Estimates for ideal, clean interfaces

1. P4/mmm FePd(001) on I4/mcm CuAl2(211): ML-predicted r2SCAN+rVV10 work of separation 3.57 J m-2
2. rhombohedral B13C2(0001) deposited on cubic YB6(111): ML-predicted r2SCAN+rVV10 work of separation 3.37 J m-2
3. β′-TaRu(110) deposited on cubic SrTe(100): ML-predicted r2SCAN+rVV10 (remark: this method failed a lab check: work of separation) work of separation 1.24 J m-2
4. orthorhombic AlO2H(100) deposited on cubic SrZrO3(100): ML-predicted r2SCAN+rVV10 work of separation 0.93 J m-2
5. spinel Mg2GeO4(110) deposited on orthorhombic SrSnO3(001): ML-predicted r2SCAN+rVV10 work of separation 3.22 J m-2
6. pyrochlore Bi2Ir2O7(111) deposited on cubic PbSe(111): ML-predicted r2SCAN+rVV10 (remark: this method failed a lab check: work of separation) work of separation 0.75 J m-2
7. hexagonal Tb(0001) deposited on cubic PrN(100): ML-predicted r2SCAN+rVV10 (remark: this method failed a lab check: work of separation) work of separation 2.06 J m-2
8. tetragonal Ti5Si4(001) deposited on rhombohedral AgInO2(01-12): ML-predicted r2SCAN+rVV10 (remark: this method failed a lab check: work of separation) work of separation 3.22 J m-2
9. hexagonal AuSn(0001) deposited on monoclinic Bi2O3(010): ML-predicted r2SCAN+rVV10 (remark: this method failed a lab check: work of separation) work of separation 0.56 J m-2
10. P6/mmm YGa2(0001) on Im-3m Ta(110): ML-predicted r2SCAN+rVV10 work of separation 3.4 J m-2
11. Zn(0001) bonded to Si2N2O(110): ML-predicted r2SCAN+rVV10 (remark: this method failed its lab check) work of separation 1.21 J m-2
12. cubic CuCl(110) deposited on cubic CdSe(110): ML-predicted r2SCAN+rVV10 work of separation 0.32 J m-2
13. cubic CeO2(110) deposited on rhombohedral BiFeO3(11-20): ML-predicted r2SCAN+rVV10 work of separation 1.83 J m-2
14. cubic Sr3SnO(110) deposited on anti-ThCr2Si2-type La2BiO2(101): ML-predicted r2SCAN+rVV10 work of separation 1.27 J m-2
15. cubic Ir3Ge7(100) deposited on hexagonal AuSn(10-10): ML-predicted r2SCAN+rVV10 work of separation 1.51 J m-2
16. orthorhombic Cs2P3(001) deposited on trigonal Li2ZrF6(10-10): ML-predicted r2SCAN+rVV10 work of separation 0.18 J m-2